Predictions of a model fitted to DFT for possibly hypothetical materials (not calculations)

When Ba2Hf2Ge3O12 [P212121] is calculated with ML-r2SCAN meta-GGA, the vibrational Helmholtz free energy at 298 K is 33 meV atom⁻¹.

When CaScAuGe [P422] is calculated with ML-r2SCAN meta-GGA, the C11 is 115 GPa.

When C16H9NO6 [Pc] is calculated with ML-r2SCAN+rVV10 shifted to the HSE06 gap, the direct-transition absorption onset at α = 1 × 10⁴ cm⁻¹ is 2.8 eV.

We ran ML-r2SCAN meta-GGA on ThPa2O7 [R-3m] and found that its mean atomic volume is 14 Å3/atom.